Al7Te10 in R32 was studied in ML-r2SCAN+rVV10 and r2SCAN, where its maximum squared thickness-shear coupling factor equals 0.1 %.

Within ML-r2SCAN+U and HSE06, LaCrWO6 in Pna2_1 is found to have a maximum squared thickness-shear coupling factor of 1.1 %.

Ag4NiSi2S7 in Cc was studied in ML-r²SCAN, where its maximum squared thickness-shear coupling factor equals 7.6 %.

Na4SnO4 in P-421c was studied in ML-r²SCAN, where its maximum squared thickness-shear coupling factor equals 3.3 %.

Within ML-r²SCAN, Be5SeO4 in P-4m2 is found to have a maximum squared thickness-shear coupling factor of 0.7 %.

Within ML-r²SCAN, Na4SnSe4 in P-42_1c is found to have a maximum squared thickness-shear coupling factor of 4.2 %.

Within ML-r²SCAN, GaNbO4 in I41md is found to have a maximum squared thickness-shear coupling factor of 2.7 %.

Within ML-r²SCAN, BaCaB4O8 in Imm2 is found to have a maximum squared thickness-shear coupling factor of 4.0 %.